ML estimates for real and hypothetical materials:

We ran an ML model of a learned potential on a-As65Se27S8 and found that its mass density is 4.20 g/cm^3.

When amorphous Si45Al42Sr13 oxynitride with 16% N is calculated with an ML model of a learned potential, the mass density is 2.94 g/cm^3.

When amorphous Sb29Si21Te50 is calculated with an ML model of a learned potential, the mass density is 5.08 g/cm^3.

When amorphous Si43La24Y21Al12 oxide is calculated with an ML model of a learned potential, the mass density is 4.11 g/cm^3.

When a-Se49As34Sb17 is calculated with an ML model of a learned potential, the mass density is 4.65 g/cm^3.

We ran an ML model of a learned potential on a-Se76Ge15Si9 and found that its mass density is 3.68 g/cm^3.

We ran an ML model of a learned potential on a-Si38S37Sb17Te8 and found that its mass density is 3.08 g/cm^3.

When a-Sc2O3-SiO2 (molar ratio 37.9:62.1) is calculated with an ML model of a learned potential, the mass density is 3.08 g/cm^3.

We ran an ML model of a learned potential on amorphous Ga31Ge23Se46 and found that its mass density is 4.68 g/cm^3.

When a-As31S30Te25Si10Ge4 is calculated with an ML model of a learned potential, the mass density is 3.80 g/cm^3.

We ran an ML model of a learned potential on amorphous Si38Y34Al28 oxide and found that its mass density is 3.51 g/cm^3.

When amorphous Ge33Si16Se40S11 is calculated with an ML model of a learned potential, the mass density is 3.77 g/cm^3.

We ran an ML model of a learned potential on a-Se44Sb33Te15Sc8 and found that its mass density is 5.20 g/cm^3.

When a-Te86Sb14 is calculated with an ML model of a learned potential, the mass density is 6.05 g/cm^3.

When a-Ge0.66Ta0.24La0.1O1.53N0.36 is calculated with an ML model of a learned potential, the mass density is 5.07 g/cm^3.

We ran an ML model of a learned potential on amorphous Se57Sc29Ta14 oxide and found that its mass density is 4.19 g/cm^3.